At the ML-r2SCAN level, Zr3SiO8 (space group P-43m) shows a vibrational free energy (50 K) of 79.4 meV/atom.
At the ML-r2SCAN level, LiAlO2 (space group R-3) shows a vibrational free energy (50 K) of 87.1 meV/atom.
According to ML-r2SCAN, PdFeAs (space group P2₁/m) has a vibrational free energy (50 K) of 27.4 meV/atom.
According to ML-r²SCAN+U, GeWSe4 (space group I41md) has a vibrational free energy (50 K) of 29.3 meV/atom.